The numbers that follow are not calculations or measurements: all are machine-learned estimates of what the specified method would give. Some random noise has been added.

The ML-estimated DFT (r2SCAN) result for the relaxed adhesion energy (work per area to split the interface, minimized over which surface keeps the impurity) of an overlayer of Cd(0001) on B-terminated AlB$_{2}$(0001) (aluminium diboride type) with 11.0 atoms of B per square nanometre at the buried interface (remark: not checked against measurements) is about 0.4 J/m².
Question: For S on Ge's site next to Sn on Ge's site in diamond-cubic Ge (Fd-3m), what is the binding energy of the complex (> 0 is attractive) for neutral pair from neutral constituents in ML-estimated hybrid DFT (HSE06)? Answer: 0.36 eV.
ML-estimated r²SCAN+rVV10 predicts the relaxed film-substrate work of separation for an overlayer of Mo(110) on ZrO$_{2}$(210) (polar orthorhombic hafnia structure) with 5.2 P atoms per square nanometre at the buried interface (remark: this method failed a lab check: a work of adhesion's change between two substrates) to be 0.7 J/m².
What does ML-estimated hybrid DFT (HSE06) give for the binding energy Eb (neutral defects, > 0 is attractive) of Li in an interstitial position adjacent to a missing S atom in 2H-tungsten disulfide? 1.1 eV.
Question: For the RhGa/Si(001) heterointerface hosting an interstitial B atom (remark: an idealized interface), what is the interfacial segregation energy in ML-estimated DFT (r2SCAN)? Answer: about -3.07 eV.
Entry for an interface holding 14.4 atoms/nm² of C between Pd(111) and RuO$_{2}$(100) (rutile type) (remark: not checked against measurements): ML-estimated DFT (r2SCAN) impurity-modified work of separation = 1.8 J/m².
In the ML-estimated r²SCAN+rVV10 description of Sn(100) on GaN(10$\bar{1}$0) (wurtzite type) with P at 10.4 atoms per nm² trapped beneath the film (remark: this method failed its lab check), the relaxed film-substrate work of separation is 0.8 J/m².
In this work, the interface segregation energy (referenced to the dopant inside the semiconductor, negative if the best interface site attracts it) for N on a host lattice site at the Si(110) face beneath a layer of Al (remark: an idealized interface) at the ML-estimated DFT (r2SCAN) level is -2.4 eV.
